Machine-learning estimates, not calculations

Within ML-predicted r²SCAN, F migration by the interstitial mechanism in ZnS [F-43m] (zinc-blende, charge -1) is found to have a migration barrier of 1.17 eV.
Ta-vacancy-assisted migration of Ta-site In in Ta [Im3̄m, No. 229] (bcc) was studied in ML-estimated r²SCAN, where its migration barrier equals 0.95 eV.
Mn migration by the vacancy mechanism in GaP [F-43m] (zinc-blende, on Ga's site, paired with a vacancy of Ga, charge -3) was studied in estimated HSE06, where its migration barrier equals 2.06 eV.
O-vacancy-assisted migration of O-site Si in Al₂O₃ [R3̄c, No. 167] (corundum, q=-2) was studied in ML-estimated HSE06, where its migration barrier equals 5.07 eV.
Ti hopping between interstitial positions in ZnO [P6₃mc, No. 186] (wurtzite, q=+1) was studied in surrogate HSE06, where its migration barrier equals 1.12 eV.
Si-vacancy-assisted migration of Si-site Cl in SiC [P6₃mc, No. 186] (4H, q=0) was studied in ML-r²SCAN, where its migration barrier equals 4.84 eV.
H migration by the interstitial mechanism in MoS2 [P63/mmc] (bulk 2H, charge -1) was studied in ML-predicted HSE06, where its migration barrier equals 0.7 eV.
Sb migration by the interstitial mechanism in LiTaO3 [R3c] (rhombohedral, charge -1) was studied in surrogate r²SCAN, where its migration barrier equals 0.8 eV.
B hopping between interstitial positions in ordered In₀.₅Ga₀.₅As [P4̄m2, No. 115] (ordered zinc-blende, q=-1) was studied in surrogate r²SCAN, where its migration barrier equals 1.02 eV.
C hopping between interstitial positions in Si₂N₂O [Cmc2₁, No. 36] (orthorhombic, q=-2) was studied in surrogate r²SCAN, where its migration barrier equals 1.92 eV.
Within ML-HSE06, W migration by the interstitial mechanism in InGaZnO4 [P2/m] (ordered crystalline, charge +2) is found to have a migration barrier of 1.48 eV.
N hopping between interstitial positions in SiO₂ [P3₂21, No. 154] (α-quartz, q=0) was studied in ML-r²SCAN, where its migration barrier equals 1.32 eV.
Within ML-predicted HSE06, Ca migration by the vacancy mechanism in Si [Fd-3m] (diamond-cubic, on Si's site, paired with a vacancy of Si, charge +2) is found to have a migration barrier of 2.26 eV.
Within estimated HSE06, Mo migration by the interstitial mechanism in ZnSe [F-43m] (zinc-blende, charge +1) is found to have a migration barrier of 0.93 eV.
Within estimated HSE06, S hopping between interstitial positions in ordered Hf₀.₅Zr₀.₅O₂ [Pc, No. 7] (ordered ferroelectric, q=0) is found to have a migration barrier of 0.92 eV.
W hopping between interstitial positions in Cu₂O [Pn3̄m, No. 224] (cuprite, q=+2) was studied in ML-predicted r²SCAN, where its migration barrier equals 0.91 eV.